ML estimates for possibly hypothetical materials

Ni₂As₃H₃W₄O₂₃ in P6̄m2 by ML-r²SCAN+U -> predicted band gap 2.6 eV
LuCuMo2O4 in P-3m1 by ML-r²SCAN+U -> shear modulus 50 GPa
Pm-3m Ti3AlC(100) on Cmc21 Ge2ON2(100) by ML-r²SCAN+rVV10 with HSE06 band edges (remark: this method failed a lab check) -> electron barrier 1.4 eV
La4Cu3O4S4 in I-42m by ML-r²SCAN -> shear modulus 38 GPa
CuSe in bilayer form by ML-r²SCAN+rVV10 (remark: this method failed a lab check) -> work of separation 0.37 J/m²
melt-quenched amorphous silicon titanium strontium oxynitride (Ti/(Si+Ti+Sr) = 0.17, Sr/(Si+Ti+Sr) = 0.13, N/(N+O) = 0.21) by ML-r²SCAN (remark: a learned potential made the glass) -> predicted gap with tail states 2.3 eV
FeCo₂Rh in P2/c by ML-r²SCAN -> formation energy 0.0 eV/atom
(021) Th₄AlAs₃ surface in Cmcm by ML-r²SCAN+rVV10 -> work function 3.3 eV
Zn₄TeAs₂SeS₅ in P1, Zn vacancy hopping, ion charge: 2, path: the easiest by ML-r²SCAN+rVV10 on a learned potential's paths -> migration barrier 0.9 eV
(111) Nb₂VAuN surface in P4/mmm by ML-r²SCAN -> surface energy 2.2 J/m2
Cs₂KLaH₆ in P2₁/c by ML-r²SCAN+rVV10 -> hole mass 1.9 m_e
Y8CrCo15 in R-3m by ML-r²SCAN -> bulk modulus 105 GPa